Output of a DFT surrogate for possibly hypothetical materials

ML-r2SCAN with HSE06's shift gives a-Te-Ga-Sb (19 at.% Ga and 18 at.% Sb, balance Te) (remark: a learned potential made the glass; this method failed a lab check) a predicted band gap energy by the Tauc method of 0.79 eV. ML-r²SCAN predicts that NiGa2 (111) (#15) has a γ_surf of 1.15 J/m^2. ML-r²SCAN gives the neutral O vacancy (V(O)) in KCa3Nb4O12 (#204) (O-rich regime) a formation energy of 6.62 eV. ML-r²SCAN gives Ga3HgBiTe4S3 (P-1) a high-frequency dielectric constant ε∞ (r2SCAN) of 8.9. ML-HSE predicts that Mg2YTaO6 (R3) has an ε∞ of 3.65. ML-r²SCAN predicts that YMg2H7 (001) (#92) has a γ_surf of 0.70 J/m^2. ML-r²SCAN predicts that LaMg2Pb2 (P4/nmm) has a resistivity ρ at 300 K of 33.9 μΩ cm. ML-r2SCAN and r2SCAN+rVV10 predicts that Zr2SnSe5 (#42) has a static relative permittivity of 39.8. ML-r²SCAN gives Ba2Ge (Pnma) an effective mass of holes of 0.46 m_0. ML-r²SCAN gives Cs2Ca4WSe3S5 (#1) (remark: without LO-TO splitting) a maximum zone-center phonon frequency (no LO-TO splitting) of 387 cm-1. ML-r2SCAN with HSE06 band edges predicts that Si on B's site in BaBi2B4O10 (P21/c) (remark: further charges may be stable) has a (+/0) CTL above the VBM of 3.64 eV. ML-r²SCAN gives Fe-B-Nb amorphous alloy (27 at.% B and 12 at.% Nb, balance Fe) (remark: a learned potential made the glass) a density of 7.41 g cm⁻³. ML-r²SCAN gives Hf3Zn3In (#2) a resistivity ρ at 300 K of 62 μΩ cm. ML-HSE06+SOC gives the Si0.8125Ge0.1875–GaAs heterointerface, (110) orientation, at the in-plane lattice constant of GaAs (remark: this method failed a lab check) a conduction band offset of GaAs with respect to Si0.8125Ge0.1875 of 0.32 eV. ML-r2SCAN+rVV10 predicts that double-layer CdFeCl4 (remark: this method failed a lab check) has a work of adhesion of 0.212 J/m^2. ML-r²SCAN predicts that Rb3FeSe3 (P21/c) (at 300 K) has a lattice thermal conductivity κl in the absence of isotopic disorder of 0.38 W m-1 K-1. ML-r²SCAN gives largely disordered TaSr on top of a-Al2O3 (remark: a learned potential made the glass; this method failed a lab check) an EWF of 3.14 eV. ML-r2SCAN+rVV10 predicts that C8H4Cu2FN5 (#15) has an effective mass of electrons of 4.5 m_0. ML-r2SCAN+rVV10 gives amorphous Si65Y35 oxynitride with 79% N (remark: a learned potential made the glass) a formation energy of -1.77 eV/atom. ML-r2SCAN+rVV10, quasi-harmonic to first order predicts that KLi11As4 (#221) has a mean linear thermal expansion coefficient at 300 K from r2SCAN of 32.1 ppm/°C. ML-r²SCAN predicts that Cu6GaGe (10-11) (#187) has a γ_surf of 1.34 J/m^2. ML-r2SCAN with HSE06 band edges predicts that a substitutional Li impurity at the Zn site (Li(Zn)) in ZnAl2O4 (zinc aluminate) (#227) (at the defect's most favorable μ limit) (remark: further charges may be stable) has a midgap formation energy of 0.10 eV. ML-r2SCAN+U predicts that K2SrMo2O8 (11-20) (#166) (from the bulk band edges) has an IP of 7.46 eV. ML-r2SCAN+rVV10 with HSE06 band edges gives C2221 Y3TaO7(010) on Fm-3m Rb2PtCl6(100) a valence band offset of Y3TaO7 with respect to Rb2PtCl6 of 0.56 eV. ML-r²SCAN gives SrZr2O5 (#98) (temperature: 300) a κL (avg., isotopically pure, 300 K, r2SCAN-BTE) of 2.92 W m-1 K-1. ML-r²SCAN gives Ni2Rh4Pd (#12) a formation enthalpy of 0.07 eV/atom. ML-r²SCAN gives Pb3Ti on top of a-HfO2, with 7 interfacial O atoms per nm² (remark: a learned potential made the glass; this method failed a lab check) an EWF of 4.38 eV. ML-r2SCAN+rVV10 predicts that Cu2TiO3(SeO3) (#12) has a predicted band gap Eg of 1.14 eV. ML-r²SCAN gives CuAlBr5 (110) (#71) an IP of 7.10 eV. ML-r²SCAN predicts that Sr4Ag2Au (#166) has an incompressibility of 26.3 GPa. ML-r²SCAN predicts that DyCrGeO5 (Pbam) has a shear modulus of 97 GPa. ML-r2SCAN+rVV10 gives a-Te-Si-Ge-Mg (23 at.% Si, 16 at.% Ge and 5 at.% Mg, balance Te) (remark: a learned potential made the glass) a Young's modulus (Y) of 22.3 GPa.